ML-r2SCAN+rVV10 with HSE06 band edges predicts that a hexagonal Nb$_4$AlC$_3$(0001)/cubic GaAs(110) stack, lattice match 3 (remark: this method failed a lab check) has a Schottky barrier height for electrons of 0.4 eV.
an ML model of a dielectric-dependent hybrid + spin-orbit coupling predicts that the KTaO$_3$/AgNbO$_3$ heterojunction, coherently strained to (001)-oriented La$_{0.5}$Bi$_{0.5}$ScO$_3$ (remark: this method failed a lab check) has a conduction band offset ΔE$_c$ (positive if lower in KTaO$_3$) of -0.6 eV.
ML-r2SCAN meta-GGA gives monoclinic BrHfLuO$_3$ [P2$_1$/c, monoclinic] an enthalpy of formation of -3.4 eV atom⁻¹.
ML-r2SCAN+rVV10 gives hexagonal In$_3$La$_{10}$Te$_3$ [P$\bar{6}$2m, hexagonal] an elastic shear modulus of 25 GPa.